Estimated by a model fitted to DFT

compound, functional, interface separation energy [J/m^2]
TiAl3(001) on top of TbZn(100), surrogate r²SCAN+rVV10, 2.94